Values estimated by a neural network for known or invented materials (not first-principles results):

We ran ML-r²SCAN+rVV10 with HSE06 band edges on ZrSi2 (010) [Cmcm] on an InGaO3 (0001) [P6_3/mmc] substrate (remark: this method failed a lab check) and found that its electron injection barrier is -0.31 eV.

When monoclinic Lu4Eu2TeO7 [P2_1/c] is calculated with ML-r²SCAN, the estimated band gap is 0.33 eV.

We ran ML-r²SCAN+rVV10 with HSE06 band edges on Pt(111) on Mg-ended KMgF3(001) (cubic perovskite structure) and found that its electron injection barrier is 5.72 eV.

We ran ML-r²SCAN on the NbIr/ZnO (000-1) interface and found that its interfacial energy γ is -0.73 J/m^2.

We ran ML-r²SCAN+U on rhombohedral SnNiF6 [R-3] (remark: without LO-TO splitting) and found that its top zone-centre optical mode is 611 cm^-1.

We ran ML-r²SCAN on Ir3Sr on amorphous Al2O3 (remark: a learned potential made the glass) and found that its unrelaxed Wad is 1.66 J/m^2.

When the Zn0.375Mg0.625Se0.375Te0.625/GaAsSb (Sb content 37.5%) heterojunction grown on Zn0.625Cd0.375Se(001) is calculated with ML-HSE06 + spin-orbit coupling (remark: this method failed a lab check), the valence band step from GaAs0.625Sb0.375 to Zn0.375Mg0.625Se0.375Te0.625 is -0.91 eV.

We ran ML-HSE06 + spin-orbit coupling on the SiGe (Ge content 71.875%)/SiGe (Ge content 12.5%) heterojunction grown on Ge(110) (remark: this method failed a lab check) and found that its valence band step from Si0.875Ge0.125 to Si0.28125Ge0.71875 is 0.31 eV.

When (Al2O3)0.439(ZrO2)0.374(SiO2)0.144(TeO2)0.043 glass is calculated with ML-r²SCAN (remark: a learned potential made the glass), the DC dielectric constant is 11.7.

We ran ML-r²SCAN+rVV10 on the interface between Os (0001) and SrF2 (110) (fluorite structure) (remark: this method failed a lab check) and found that its interfacial work of separation is 0.51 J/m^2.

We ran ML-r²SCAN with HSE06 band edges on the Fe(Ba) defect in cubic BaO [Fm-3m] (remark: further charges may be stable) and found that its donor level (+/0) above Ev is 2.27 eV.

We ran ML-r²SCAN+rVV10 on triclinic Hg2Sc7Li7Sr7Cs3Cl49 [P-1] and found that its G-modulus is 10.6 GPa.